Machine-learning estimates, not calculations

Within estimated r²SCAN+rVV10, the cubic NiAl(110)/cubic CsPbBr3(100) interface (remark: this method failed a lab check: work of separation) is found to have a separation work of 0.5 J/m².
the cubic Ca(100)/tetragonal SrHBr(001) interface was studied in estimated r²SCAN+rVV10 (remark: this method failed a lab check: work of separation), where its separation work equals 0.2 J/m².
the cubic ThN(110)/δ-Ni2Si(001) interface was studied in estimated r²SCAN+rVV10, where its separation work equals 3.9 J/m².
Within estimated r²SCAN+rVV10, HfSiO4(101) (zircon structure) with a La(111) overlayer (remark: this method failed a lab check: a work of adhesion's change between two substrates) is found to have an ideal work of separation (W_sep) of 1.9 J/m².
the tetragonal TiH2(112)/cubic antiperovskite Ca3PN(100) interface was studied in estimated r²SCAN+rVV10 (remark: this method failed a lab check: work of separation), where its separation work equals 1.7 J/m².
Within estimated r²SCAN+rVV10, Pm-3m LuPd(100) on Fm-3m Pd(100) is found to have a separation work of 4.9 J/m².
Within estimated r²SCAN+rVV10, the β-WP2(010)/cubic V3Ge(100) interface is found to have a separation work of 3.2 J/m².
the orthorhombic FeAl3Si2(001)/β′-TaRu(101) interface was studied in estimated r²SCAN+rVV10, where its separation work equals 3.8 J/m².